Rough figures, taken from calculations and perturbed at random.

If approximate HSE06 is used for O replacing As or P at the interface of In0.5Ga0.5As grown on InP(001) (1.43 × 10¹⁴ atoms per square centimeter), the resulting ΔE_seg (In0.5Ga0.5As bulk → interface) is about -0.3 eV.
The table lists the approximate HSE06 binding energy Eb (neutral defects, energy released on pairing) for a gallium–oxygen divacancy (VGa–VO) in monoclinic gallium oxide (remark: v_Ga–v_O can rearrange into a lower defect; v_Ga can rearrange into a lower defect) as 4.79 eV.
For the binding energy Eb (neutral defects, energy released on pairing) for a magnesium-on-gallium substitution next to a tin-on-gallium substitution (MgGa–SnGa) in zinc blende gallium arsenide (F-43m, #216), the approximate HSE06 value is 1.7 eV.
Modelling the Si0.5Ge0.5/amorphous Ti0.33(Si,Ge)0.67 interface (sample 1) with B in place of Si at site 2 of layer 3 (neighboring atoms: 2 Ge and 2 Si) with approximate HSE06 + SOC, one finds that the segregation energy E_seg from the bulk is about 0.17 eV.
Evaluating the E_seg at the most stable site for the W impurity in Ir at T = 600 K with approximate r2SCAN gives -0.40 eV.
The approximate HSE06 + SOC result for the valence band step from the second layer to the first layer of the interface of AlxGa1−xAs (x = 0.0625) with In0.5Al0.125Ga0.375P on GaAs(001) is 0.7 eV.
Based on approximate HSE06 + SOC, the conduction band step from the first layer to the second layer for In0.125Al0.875As0.9375P0.0625/GaAs on GaAs(001) is estimated at 0.19 eV.
For Be migration by the interstitial mechanism in C (Fd-3m, diamond-cubic, charge +2), we find the approximate HSE06 three-dimensional migration energy to be about 1.78 eV.
Here the energy difference, bulk interstitial in In0.5Ga0.5P minus principal interface site for the In0.5Ga0.5P/GaAs(001) heterojunction with an interfacial H interstitial (1.56 × 10¹⁴ atoms per square centimeter) is given by approximate HSE06 as about -0.1 eV.
Modelling Ga on Zr's site next to interstitial F in monoclinic ZrO2 (P21/c) with approximate r2SCAN, one finds that the metastable acceptor ionization energy (0/−1) is 1.26 eV.
Approximate r2SCAN puts the activation energy of the diffusion coefficient for Ge migration by the vacancy mechanism in Al (Fm-3m, fcc, on Al's site, paired with a vacancy of Al) at 1.33 eV.
If approximate r2SCAN is used for a zirconium-on-silicon substitution next to an oxygen-site vacancy (ZrSi–VO) in low quartz (silica) (remark: Zr_Si–v_O(+2) may not be converged), the resulting E(+2/0) - E_VBM is about 2.38 eV.
For La migration by the vacancy mechanism in GeO2 (P42/mnm, rutile, on Ge's site, paired with a vacancy of Ge, charge -5), the approximate HSE06 maximum saddle-point energy of jumps in which the solute moves is 1.3 eV.
Modelling a boron-on-silicon substitution next to a phosphorus-on-silicon substitution (BSi–PSi) in β-silicon nitride (P63/m, #176) with approximate r2SCAN, one finds that the minimum computed energy of the pair at 3.89 Å relative to the pair at its shortest separation (total charge 0) is about 0.3 eV.
For the binding energy Eb (Ga_Si^-1 + Si_i^+2 -> (Ga_Si-Si_i)^+1, energy released on pairing) for a substitutional gallium atom next to a silicon interstitial (Ga_Si–Si_i) in diamond cubic silicon (Fd-3m, #227) (remark: Ga_Si–Si_i(+1) has rearranged away from the named sites), the approximate r2SCAN value is 1.37 eV.
Applied to cadmium iodide/platinum diselenide bilayer (remark: this method failed a lab check: barrier for holes), approximate r2SCAN+rVV10 with HSE06 band edges gives the valence band step from the top layer to the bottom layer as about 1.01 eV.
If approximate r2SCAN is used for substitutional C on the As site at the In0.25Ga0.75As/GaAs(001) interface (1.56 × 10¹⁴ atoms per square centimeter), the resulting energy of partitioning from GaAs into In0.25Ga0.75As is -0.16 eV.
Note that the approximate r2SCAN migration energy in the (0 0 1) plane for migration of the palladium interstitial in wurtzite beryllium oxide (q = 0) is about 0.84 eV.
